Every entry in this file is a machine-learned estimate of what the listed functional would return, not a calculated or measured result. Some random noise has been added.

Result for the (La_{Ge} + Y_{Si}) complex in zinc-blende SiGe (chemically ordered alloy), estimated HSE06 level, pair binding energy for neutral defects (energy released on pairing): 2.5 eV.
System: a vacancy with one Zn and two Sb on neighbouring lattice sites in diamond cubic Si; functional: estimated HSE06; total association energy (energy released when the vacancy and all dopants come together, all species neutral): 5.2 eV.
Entry for the zinc–gold complex (Zn_Ge–Au_i) in zinc-blende Si0.5Ge0.5 (an ordered alloy): estimated HSE06 binding energy (neutral pair from neutral constituents, energy cost of separating the pair) = 1.6 eV.
For the interstitial trapping energy of a single Co interstitial bound to a vacancy with two As on neighbouring lattice sites in diamond cubic Si (Fd-3m) (remark: all defects neutral), estimated HSE06 yields about 3.46 eV.
For a system consisting of substitutional S on the Ge site neighboring an interstitial Hf atom in zinc blende SiGe (an ordered alloy), the estimated HSE06 binding energy (positive if they attract) (between neutral defects) is 1.8 eV.
For a system consisting of a gold interstitial paired with a silver interstitial in zinc-blende SiGe (F-43m, ordered alloy), the estimated HSE06 pair binding energy (neutral pair from neutral constituents, positive if bound) is 1.5 eV.
Method: estimated HSE06; property: pair binding energy (neutral pair from neutral constituents, energy cost of separating the pair); structure: a pair made of Ta in an interstitial position and a substitutional Re dopant in α-Ge; value: 2.7 eV.
What does estimated HSE06 give for the pair binding energy (energy released on pairing) for neutral pair from neutral constituents of the Sr_Si-Cu_Si complex in zinc blende SiGe (F-43m, long-range-ordered alloy)? 1.06 eV.
Estimated HSE06 | a Na_i-In_Si pair in zinc-blende Si0.5Ge0.5 (F-43m, an ordered alloy) | binding energy (positive if they attract) (between neutral defects) | 1.44 eV
In the estimated HSE06 description of the Te–Li complex (Te_Ge–Li_i) in germanium (Ge), the binding energy (positive if they attract) (between neutral defects) is 0.6 eV.
The estimated HSE06 data give the E_bind (neutral defects, energy released on pairing) for N_i–Mg_Si in zinc-blende Si0.5Ge0.5 (an ordered alloy) as 1.4 eV.
